Calculated results with some random noise added

Compound  System  Theory  Pairing energy (> 0 is attractive) for Fermi level at the conduction band minimum [eV]
cubic yttrium(III) oxide  fluorine incorporated on the oxygen sublattice paired with aluminum incorporated on the yttrium sublattice  approximate DFT-HSE06  0.46